compound, symmetry, system, theory, remark, result
LiSi3B2, "Cm, monoclinic", -, ML-r²SCAN, -, E_f 0.0 eV atom⁻¹
HfO2 with a crystalline Ta3HfN4 metal gate, -, -, ML-r²SCAN, a learned potential made the glass; this method failed a lab check, effective work function 4.5 eV
"Ni4B3/Si(001) stack, with Sb segregated at the interface", -, -, ML-r²SCAN, -, specific interface energy γi 0.9 J m-2
ZrO2 with a NbCo metal gate, -, -, ML-r²SCAN, a learned potential made the glass, W_sep (unrelaxed) 3.1 J m-2
GdCu4Hg, F-43m, (110) surface, an ML model of the study of adsorption in HSE06 (starting from r²SCAN's structures), -, adsorption energy E_ads of CO calculated with the HSE06 hybrid functional -1.4 eV
Lu2SrK7B15O30, "R32, rhombohedral", -, ML-r²SCAN, -, effective mass (holes) 4 m_e
CdMn2SiS4, "Pmn21, orthorhombic", F-on-S substitution (FS), ML-HSE, further charges may be stable, (0/−1) CTL above the VBM 1.9 eV
"Zn0.5Cd0.5Se0.125Te0.875/InAlSb (In content 12.5%), pseudomorphic on InAs(001)", -, -, ML-HSE06 + spin-orbit coupling, this method failed a lab check, valence-band offset (Zn0.5Cd0.5Se0.125Te0.875 minus In0.125Al0.875Sb) -0.5 eV
Sr0.8Ta0.2O1.3/GaN gate stack, -, -, ML-r²SCAN with hybrid band edges, a learned potential made the glass; this method failed a lab check, conduction-band offset (Sr0.8Ta0.2O1.3 minus GaN) 1.5 eV
amorphous Hf40Al27La21Nb12 oxide, -, -, ML-r²SCAN+rVV10, a learned potential made the glass, mass density (ρ) 6.7 g/cm3
"In0.875Ga0.125As0.4375P0.5625/InAlP (In content 18.75%), pseudomorphic on GaAs(001)", -, -, ML-HSE06 + spin-orbit coupling, this method failed a lab check, conduction-band offset (In0.1875Al0.8125P minus In0.875Ga0.125As0.4375P0.5625) 0.2 eV
CoLaTe3O12, "P2, monoclinic", -, ML-r²SCAN, -, conduction-band effective mass 7 m_e
GdInO3, P63cm, (10-12) surface, ML-r²SCAN+U, -, VBM depth below vacuum 5.8 eV
1L-antimonene/TaC(100), -, -, ML-r²SCAN+rVV10, -, Wad (unrelaxed) 0.9 J m-2
ZrMo2O8, P-31c, -, ML-r²SCAN+U, -, shear modulus 17 GPa
Rb3SI, "P4/nmm, tetragonal", -, ML-r²SCAN, -, bulk elastic modulus 12 GPa
Ba4In, P2/c, -, ML-r²SCAN, -, ħω_p 1.2 eV
C10H8F3NO3S, "P21, monoclinic", -, ML-r²SCAN+rVV10, -, effective mass (holes) 11 m_e
thallium yttrium sulfide (TlYS2), "R-3m, rhombohedral", -, ML-r²SCAN+rVV10, -, "lattice contribution to the thermal conductivity at 300 K (directional average, single isotope per element, r2SCAN + BTE) 2.1 W/(m·K)"
(111) SbCdInTe3 surface, "Cm, monoclinic", from the bulk band edges, ML-HSE, -, VBM depth below vacuum 4.9 eV
amorphous Y70Zr24Ge6 oxide, -, -, ML-r²SCAN+rVV10, a learned potential made the glass, energy of formation -3.7 eV atom⁻¹
silver indium gallium oxide (Ag2InGaO4), "R-3m, rhombohedral", (21-34) slab, ML-r²SCAN, -, VBM depth below vacuum 5.4 eV
Na2MnAs2, Ibam, (100) surface, ML-r²SCAN, -, energy of hydrogen adsorption with the regularized-restored SCAN (r²SCAN) functional 0.3 eV
AgPd2Ga3O6, P-3m1, -, ML-HSE, -, estimated Eg 0.1 eV
MgMnS2O8, "C2/m, monoclinic", -, ML-r²SCAN+U, -, conduction-band effective mass 0.8 m_e
body-centered cubic molybdenum, -, isolated Al impurity, ML-r²SCAN, -, ΔH_sol (elemental solute reference) -0.7 eV
film of tetragonal ZrO2(001) on LaCrO3(110), -, -, ML-r²SCAN+rVV10 with HSE06 band edges, -, valence-band offset (ZrO2 minus LaCrO3) -1.6 eV
aluminum germanide (Al2Ge3), "P-3m1, trigonal", -, ML-r²SCAN, -, shear modulus 29 GPa
Zn3Se2S, "Cc, monoclinic", Zn vacancy (VZn), ML-HSE, further charges may be stable, (0/−1) CTL above the VBM 0.6 eV
intermetallic V5Cr, "Cmmm, orthorhombic", -, ML-r²SCAN, -, E_f 0.0 eV atom⁻¹
magnesium beryllium sulfide (MgBe2S3), "Cmc21, orthorhombic", -, ML-r²SCAN, -, optical dielectric constant calculated with r2SCAN 4.5
amorphous Mg0.6Zr0.4O0.85N0.37 on 4H-SiC, -, -, ML-r²SCAN with hybrid band edges, a learned potential made the glass; this method failed a lab check, conduction-band offset (Mg0.6Zr0.4O0.85N0.37 minus 4H-SiC) -0.1 eV